# Values estimated by a neural network for known or invented materials (not simulated directly)

ML-r2SCAN+rVV10 predicts that an Ir(001) coating on CoSi2(111) (fluorite structure) (remark: this method failed a lab check) has a W_sep of 5.00 J/m². ML-r2SCAN+rVV10 gives a Tl(0001) coating on LiAlO2(100) (γ-LiAlO2 structure) (remark: this method failed a lab check) a W_sep of 0.35 J/m². ML-r2SCAN+rVV10 gives a Pt3Sn(111) coating on Sr-terminated SrMoO3(001) (cubic perovskite structure) (remark: this method failed a lab check) a W_sep of 1.57 J/m². ML-r2SCAN+rVV10 gives a Re(0001) coating on BaF2(111) (fluorite structure) (remark: this method failed a lab check) a W_sep of 0.60 J/m².